# Learned estimates of DFT results for possibly hypothetical materials (not calculations)

Task: estimate the ML-r2SCAN with HSE06's shift result for amorphous Ta$_{0.92}$Zn$_{0.08}$O$_{2.38}$ (remark: a learned potential made the glass; this method failed a lab check).
Answer: predicted Tauc gap 4.7 eV

Q: What does ML-r2SCAN+rVV10 give for an Os(0001) contact to single-layer PdS$_2$?
A: The unrelaxed work of separation is 2.8 J/m².

Q: What does ML-r2SCAN+rVV10 with HSE06 band edges give for Os(0001) on LaAlO$_3$(10−14)?
A: The electron barrier is 1.9 eV.

Task: estimate the ML-r2SCAN result for CoP(301) (Pnma, #62).
Answer: adsorption energy of NH3 by r2SCAN -1.0 eV

Task: estimate the ML-r2SCAN+rVV10 result for amorphous Si45B40P15 oxide (remark: a learned potential made the glass).
Answer: density 2.1 g/cm³

Task: estimate the ML-r2SCAN and HSE06 result for BaCuO$_3$Ra (C2/m, #12).
Answer: static permittivity 15

Q: What does ML-r2SCAN give for an isolated Ga impurity in W (Pm-3n, #223)?
A: The heat of solution from its element is 0.5 eV.

Q: What does ML-r2SCAN+rVV10 give for the (210) surface of Cd3BeSe4 (P-43m)?
A: The surface energy is 0.7 J/m2.